crystal & space group & system & theory & remark & result \\
\hline
Ba$_{2}$SrIn & P4/mmm & - & ML-DFT (r2SCAN) & - & plasma frequency 2.5 eV \\
(10-14)-oriented Sn$_{2}$Al$_{7}$ surface & R-3m & - & ML-DFT (r2SCAN) & - & work function 4.1 eV \\
interface between Mo$_{3}$Si and amorphous ZrO$_{2}$ & - & - & ML-DFT (r2SCAN) & a learned potential made the glass & unrelaxed work of separation 2.3 J/m² \\
film of MnSi on N-terminated diamond(111) & - & - & ML-r2SCAN with HSE06 band edges & this method failed a lab check & electron barrier 1.2 eV \\
89.5SiO$_{2}$-5.5Al$_{2}$O$_{3}$-5Y$_{2}$O$_{3}$ glass (mol%) & - & - & ML-hybrid DFT (HSE06) & a learned potential made the glass & estimated gap with tail states 6.0 eV \\
amorphous Ge oxynitride with 29% N & - & - & ML-r2SCAN+rVV10 & a learned potential made the glass & Young's modulus 75 GPa \\
KMnC$_{2}$ & Cmce & - & ML-DFT (r2SCAN) & - & formation energy 0.2 eV/atom \\
(001)-oriented Sc$_{3}$InSbTe$_{2}$S surface & C2/m & - & ML-BEEF-vdW, on RPBE's structures & - & adsorption energy of H by BEEF-vdW 0.4 eV \\
Pt$_{3}$Sn(111)/LiCl(001) & - & - & ML-r2SCAN+rVV10 & this method failed a lab check & work of separation 0.4 J/m² \\
KAgAl2O4 & P-3m1 & - & ML-r2SCANh & - & electronic permittivity 3.9 \\
SrGa$_{2}$(PO$_{4}$)$_{2}$F$_{2}$ & P2$_{1}$2$_{1}$2$_{1}$ & - & ML-DFT (r2SCAN) & without LO-TO splitting & highest zone-center phonon 1154 cm-1 \\
(110)-oriented Ni$_{4}$Co$_{5}$ surface & I4/mmm & - & ML-DFT (r2SCAN) & - & adsorption energy of O by r2SCAN -0.4 eV \\
Y2Au on ZnTe(110) & - & - & ML-r2SCAN with HSE06 band edges & this method failed a lab check & electron barrier 0.6 eV \\
a-SiO$_{2}$/ZrO_x/a-HfO$_{2}$ & - & - & ML-DFT (r2SCAN) & a learned potential made the glass; this method failed a lab check; the HfO2 is largely crystalline & threshold shift -0.09 V \\
C$_{8}$H$_{7}$N$_{3}$O$_{2}$ & P-1 & carbon-on-hydrogen antisite defect, defect formation energy minimized over growth conditions & ML-r2SCAN with HSE06 band edges & further charges may be stable & formation energy with Fermi level in mid gap 1.5 eV \\
In$_{0.875}$Ga$_{0.125}$As$_{0.625}$P$_{0.375}$/Hg$_{0.4375}$Zn$_{0.125}$Mg$_{0.4375}$S$_{0.75}$Te$_{0.25}$ heterostructure grown on GaAs(110) & - & - & ML-HSE06 with spin–orbit coupling & this method failed a lab check & hole barrier from the first layer into the second 0.7 eV \\
37Ga$_{2}$O$_{3}$-47.9MgO-15.1SrO glass (mol%) & - & - & ML-DFT (r2SCAN) & a learned potential made the glass & estimated gap with tail states 3.3 eV \\
Sb2TeO2 & R-3m & (0001) surface, from the bulk band edges & ML-r2SCAN+rVV10 & - & ionization potential 4.6 eV \\
Pm-3m MgPd(110) on Fm-3m NdSe(100) & - & - & ML-r2SCAN+rVV10 & this method failed a lab check & work of separation 1.4 J/m² \\
NaZnBr$_{3}$ & R-3 & - & ML-DFT (r2SCAN) & - & electron effective mass 0.3 m_e \\
(010)-oriented TaOF$_{3}$ surface & P2$_{1}$/c & from the bulk band edges & ML-hybrid DFT (HSE06) & - & ionization potential 10.9 eV \\
91.3SiO$_{2}$-8.7Al$_{2}$O$_{3}$ glass (mol%) & - & - & an ML model of a learned potential & - & density 2.2 g/cm³ \\
YHf$_{6}$Ti$_{2}$CuRu$_{10}$ & P3m1 & - & ML-DFT (r2SCAN) & - & bulk modulus 202 GPa \\
Li2SiSe3 & Cc & interstitial Si, in the growth that favours it most & ML-r2SCAN with HSE06 band edges & further charges may be stable & formation energy with Fermi level in mid gap 2.8 eV \\